Machine-learning estimates, not calculations

| compound | functional | remark | work of separation [J/m²] |
|---|---|---|---|
| rhombohedral Sb(0001)/tetragonal TiAl3(001) interface | ML-predicted r2SCAN+rVV10 | - | 1.7 |
| cubic HoTl(111)/L12 VRh3(111) interface | ML-predicted r2SCAN+rVV10 | - | 3.4 |
| tetragonal Sn(100)/monoclinic ScTaO4(010) interface | ML-predicted r2SCAN+rVV10 | this method failed a lab check: work of separation | 0.4 |
| Pnma CaTiO3(010) on I-4 ZnAl2Se4(001) | ML-predicted r2SCAN+rVV10 | - | 1.2 |
| I4/mmm ZrH2(112) on Fm-3m Ac(110) | ML-predicted r2SCAN+rVV10 | - | 1.5 |
| AlB2-type YSi2(11-20)/L10 MnPt(110) interface | ML-predicted r2SCAN+rVV10 | - | 3.2 |
| P63/mmc InSe(0001) on Fm-3m Rb2O(111) | ML-predicted r2SCAN+rVV10 | - | 0.3 |
| tetragonal Zr3GeO8(001)/M-LiTa3O8(110) interface | ML-predicted r2SCAN+rVV10 | - | 1 |
| α-Al(111)/orthorhombic TiGe2(001) interface | ML-predicted r2SCAN+rVV10 | - | 2.5 |
| AlB2-type YSi2(10-10)/cubic Ag2O(110) interface | ML-predicted r2SCAN+rVV10 | this method failed a lab check: work of separation | 2.5 |
| rhombohedral AlF3(10-11)/hexagonal BN(0001) interface | ML-predicted r2SCAN+rVV10 | - | 0.2 |
| Pm-3m TbZn(100) on Fd-3m LuIr2(110) | ML-predicted r2SCAN+rVV10 | - | 4.3 |